Q: What does ML-r²SCAN+rVV10 give for amorphous Zr68Y19Ni13 oxide (remark: a learned potential made the glass)?
A: The E_form is -3.56 eV/atom.